Xe (100)/Ge (110) heterointerface, fit 4 by ML-r²SCAN+rVV10 with HSE06 band edges -> hole barrier from Xe into Ge -3.65 eV
Ga in Ir at 450 K by ML-r²SCAN -> free energy of solute segregation to grain boundaries -0.45 eV
SrCa2O3 (strontium calcium oxide) (space group No. 164), nitrogen substituting for oxygen (NO) by ML-r²SCAN with HSE06 band edges (remark: further charges may be stable) -> (−1/0) CTL above the VBM 2.52 eV
InCuTe (indium copper telluride) (space group No. 164) by ML-r²SCAN+rVV10 -> bulk modulus 36.7 GPa
Mo2C/AlN (10-10) interface by ML-r²SCAN -> γ_int 2.85 J/m²
SrMgTbRuO6 (space group P21), (100) surface by ML-r²SCAN -> specific surface energy 1.47 J/m²
TiBe2P (space group I41/amd) by ML-r²SCAN -> electron-phonon resistivity at 300 K 20.0 μΩ-cm
Zr6CdAl5 intermetallic (space group No. 65) by ML-r²SCAN -> estimated E_g 0.00 eV
wadeite-type Rb2TiSi3O9 by ML-r²SCAN -> r2SCAN high-frequency relative permittivity 3.04
GaAs/Zn0.5625Cd0.3125Mg0.125Se heterojunction, coherently strained to (001)-oriented InP by ML-HSE06+SOC (remark: this method failed a lab check) -> hole barrier from GaAs into Zn0.5625Cd0.3125Mg0.125Se 1.07 eV
S-Al glass (5 at.% Al, balance S) by ML-r²SCAN+rVV10 (remark: a learned potential made the glass) -> ΔE_form -0.06 eV/atom
Be2Al5GaSn2P10(011) surface (space group No. 4) by ML-r²SCAN -> ionization potential 5.66 eV